# Properties predicted by machine learning

ML-r2SCAN+rVV10 with HSE06 band edges predicts that Pb(111) on NaTaO3(001) (orthorhombic perovskite structure) has a Schottky barrier height for electrons of 0.13 eV.
ML-r2SCAN+rVV10 with HSE06 band edges predicts that Tl (0001)/Hf-ended SrHfO3 (101) (orthorhombic perovskite structure) has a Schottky barrier height for electrons of 2.36 eV.
ML-r2SCAN+rVV10 with HSE06 band edges gives CoAl(110) on ThO2(110) (fluorite structure) a Schottky barrier height for electrons of 3.12 eV.
ML-r2SCAN+rVV10 with HSE06 band edges predicts that Cu (111)/KBr (110) (rock salt structure) has a Schottky barrier height for electrons of 2.30 eV.
ML-r2SCAN+rVV10 with HSE06 band edges predicts that Ru (0001)/SiO2 (110) (rutile structure) has a Schottky barrier height for electrons of 3.80 eV.
ML-r2SCAN+rVV10 with HSE06 band edges gives Cu3Au(111) on Si3N4(0001) (β-silicon nitride structure) a Schottky barrier height for electrons of 3.91 eV.
ML-r2SCAN+rVV10 with HSE06 band edges predicts that Y (0001)/GaPO4 (01−12) (berlinite structure) has a Schottky barrier height for electrons of 1.74 eV.
ML-r2SCAN+rVV10 with HSE06 band edges predicts that Sb(0001) on YAlO3(100) (orthorhombic perovskite structure) has a Schottky barrier height for electrons of 3.80 eV.
ML-r2SCAN+rVV10 with HSE06 band edges predicts that Ni (001)/AlN (11−20) (wurtzite structure) has a Schottky barrier height for electrons of 3.09 eV.
ML-r2SCAN+rVV10 with HSE06 band edges gives Au (111)/LiGaO2 (010) (β-NaFeO2 structure) a Schottky barrier height for electrons of 2.28 eV.
ML-r2SCAN+rVV10 with HSE06 band edges predicts that Zn (0001)/C (001) (diamond structure) has a Schottky barrier height for electrons of 4.34 eV.
ML-r2SCAN+rVV10 with HSE06 band edges predicts that Zn (0001)/SnO2 (100) (rutile structure) has a Schottky barrier height for electrons of -0.60 eV.